formula	space group	theory	result
HgZnS (Hg fraction 0.625)/GaAs0.25P0.625Sb0.125 heterojunction grown on GaAs(110)	-	ML-HSE06 with spin–orbit coupling	estimated bandgap of Hg0.625Zn0.375S 1.24 eV
Fe3Zr2Mg	P4/mmm	ML-DFT-r2SCAN	elastic tensor component C33 131 GPa
Cs2B12H12	Fm-3	ML-DFT-r2SCAN	highest polar LO phonon frequency 2570 cm⁻¹
NaB3H8	Pmn2_1	ML-r2SCAN+rVV10	vt 2.95 km/s